Surrogate-model predictions

{"formula": "Si2N2O", "sg": "Cmc21", "case": "H interstitial beside an As_N substitution", "xc": "ML-HSE06", "remark": "shallow levels aren't counted", "transition level above valence band (+1/-1) [eV]": 3.82}
{"formula": "β-Ga2O3", "case": "Al on Ga's site next to Y on Ga's site", "xc": "ML-estimated HSE06", "binding energy (positive if they attract) (Al_Ga(0) + Y_Ga(0) → Al_Ga–Y_Ga(0)) [eV]": 0.04}
{"formula": "HfO2", "sg": "Pca21", "case": "Ti on Hf's site next to interstitial Na", "xc": "surrogate HSE06", "remark": "shallow levels aren't counted", "transition level below conduction band (+1/0) [eV]": 2.64}
{"formula": "zinc-blende CdTe", "case": "O_Te-Zr_Cd pair", "xc": "surrogate HSE06", "complex binding energy, O_Te(0) + Zr_Cd(0) → O_Te–Zr_Cd(0) [eV]": 0.41}
{"formula": "monoclinic ZrO2", "sg": "P21/c", "case": "complex of a chlorine atom occupying an oxygen site and indium in place of one zirconium atom", "xc": "ML-predicted HSE06", "binding energy evaluated at mid-gap [eV]": 0.88}
{"formula": "CuAu-I ordered InGaAs2", "case": "Ta on Ga's site next to Ta on Ga's site, an ordered alloy", "xc": "ML-estimated HSE06", "Fermi-level-dependent binding energy at the valence band's top [eV]": -0.72}
{"formula": "bixbyite Y2O3", "case": "nearest-neighbour configuration of a single Na atom replacing Y and Sn at a site normally held by Y", "xc": "ML-HSE06", "pair binding energy at total charge -3 [eV]": -0.31}
{"formula": "cubic diamond (C)", "case": "complex of substitutional As on the C sublattice and Ti on the C site", "xc": "ML-estimated HSE06", "remark": "shallow levels aren't counted", "transition level below conduction band (0/-1) [eV]": 1.03}
{"formula": "zinc-blende InP", "case": "Lu occupying one In site paired with the Ga_P substitutional defect at nearest-neighbour distance", "xc": "ML-HSE06", "binding energy with pair and constituents neutral [eV]": 0.17}
{"formula": "bixbyite In2O3", "sg": "Ia-3", "case": "La on In's site next to N on O's site", "xc": "ML-predicted HSE06", "remark": "shallow levels aren't counted", "transition level above valence band (+3/+2) [eV]": 1.14}
{"formula": "Al2O3", "sg": "R-3c", "case": "vacancy-mediated Nb diffusion, corundum, on Al's site, paired with a vacancy of Al, charge -1", "xc": "ML-predicted r2SCAN", "migration energy [eV]": 2.83}
{"formula": "Co", "sg": "P63/mmc", "case": "vacancy-mediated nickel diffusion, hcp, on Co's site, paired with a vacancy of Co", "xc": "estimated r2SCAN", "energy barrier for diffusion (excluding formation) [eV]": 0.81}